README: all listed values are machine-learned estimates of what the stated method would give and should not be cited as calculations or measurements. Some random noise has been added.

As for a layer of Al(111) on a substrate of AlN(10-10) (wurtzite structure) with 4.9 N atoms per square nanometre sandwiched between them (remark: this method failed its lab check), the work of separation after relaxation with ML-r2SCAN+rVV10 comes out at 2.7 J/m².
Within ML-r2SCAN, the relaxed separation energy per unit area for In(101) bonded to rock salt-type VC(001) with H at an areal density of 7.0 nm^-2 in between (remark: not checked against measurements) comes to about 0.2 J/m2.
With exchange and correlation described by ML-r2SCAN, the separation energy per unit area (after relaxation, impurity kept on the side that minimizes the energy) for ZrO2(101) (tetragonal zirconia structure) covered first with B at a dose of 1.3e15 cm^-2 and then with Nb(110) (remark: not checked against measurements) is about 1.5 J/m2.
For the relaxed film-substrate work of separation for a layer of Sn(100) on a substrate of LiNbO3(11-20) (lithium niobate structure) with F at 1.08 monolayer coverage sandwiched between them (remark: this method failed a lab check: a work of adhesion's change between two substrates), the ML-r2SCAN+rVV10 value is 1.01 J/m2.
Going by ML-r2SCAN+rVV10, the separation energy per unit area (after relaxation, impurity kept on the side that minimizes the energy) for an overlayer of Cu(111) on Ti-ended Ti5Si3(10-11) (Mn5Si3 structure) with 4.9 atoms/nm² of P at the buried interface (remark: this method has passed no lab check, and failed one on pairs that react) should be 2.0 J/m².
Our ML-r2SCAN estimate of the relaxed work of separation (cost per unit area of detaching the film, with the impurity on the more favourable face) for the interface between W(110) and B-ended aluminium diboride-type HfB2(0001) containing 10.6 atoms/nm² of C (remark: not checked against measurements) is about 2.6 J/m².
Based on ML-r2SCAN, the work of separation for Co(0001) deposited over 1.2e15 Cl atoms per square centimetre on N-ended δ-MoN-type MoN(11-20) (remark: not checked against measurements) is estimated at about 0.7 J/m2.
As for the Ir(001)/RuB2(110) (ruthenium diboride structure) stack with a sheet density of 8.0e14 H atoms per cm² between the layers (remark: this method has passed no lab check, and failed one on pairs that react), the relaxed work of adhesion with ML-r2SCAN+rVV10 comes out at about 3.66 J/m².
For a film of Cu(001) on W5Si3-type W5Si3(101) with S at 0.38 monolayer coverage at the interface (remark: this method has passed no lab check, and failed one on pairs that react), the relaxed work of adhesion at the ML-r2SCAN+rVV10 level of theory is 1.50 J/m².
ML-r2SCAN puts the separation energy per unit area (after relaxation, impurity kept on the side that minimizes the energy) for MnP-type PtSi(011) coated with TiN(001), with 11.1 atoms/nm² of Ti at the boundary (remark: not checked against measurements) at about 2.9 J/m².
Using ML-r2SCAN, we find that the relaxed work of separation (impurity left on the energetically preferred surface) for the In(101)/Hf-ended orthorhombic perovskite-type SrHfO3(101) stack with 8.3e14 atoms/cm² of S between the layers (remark: not checked against measurements) is 0.4 J/m².
We report the ML-r2SCAN+rVV10 film-substrate work of separation (including relaxation, with the impurity remaining on the surface where it is more stable) for Na(110) on SrF2(111) (fluorite structure) with Mg at a coverage of 2/3 ML trapped beneath the film (remark: this method failed a lab check: a work of adhesion's change between two substrates) as 0.5 J/m².
Next is a film of Pt(111) on α-cristobalite-type SiO2(001) with C impurities at 3.5e14 cm⁻² at the interface (remark: this method failed a lab check: a work of adhesion's change between two substrates), where ML-r2SCAN+rVV10 puts the work of adhesion (energy per area to part the interface into relaxed surfaces, leaving the impurity where the energy is lower) at about 1.9 J/m2.
For an interface holding Cl at a coverage of 0.18 ML between W(110) and fluorite-type CaF2(111) (remark: this method failed a lab check: a work of adhesion's change between two substrates), the ML-r2SCAN+rVV10 relaxed separation work (lower of the values for leaving the impurity on the film or on the substrate) is about 0.5 J/m².
ML-r2SCAN relaxed work of separation for Mg(0001)/calcium hexaboride-type LaB6(111) with S at a coverage of 0.69 ML between film and substrate (remark: not checked against measurements): 0.2 J/m2.
Result for Al3Sc(111)/CrB-type NbB(010) with an amount of O equivalent to 1/4 ML between film and substrate (remark: not checked against measurements), ML-r2SCAN level, work of separation (relaxed, with the impurity staying on whichever surface gives the lower energy): 2.8 J/m².
With ML-r2SCAN+rVV10, the separation energy per unit area (after relaxation, impurity kept on the side that minimizes the energy) for rutile-type MgF2(110) coated with In(101), with H at 9.1 atoms per nm² at the boundary (remark: this method failed a lab check: a work of adhesion's change between two substrates) is 0.3 J/m2.
For the interface between Bi(0001) and fluorite-type ThO2(111) containing Ti at a coverage of 1.14 ML (remark: not checked against measurements), the ML-r2SCAN work of separation (relaxed separated slabs minus the joined interface, per unit area, with the impurity on its preferred side) is 0.88 J/m2.
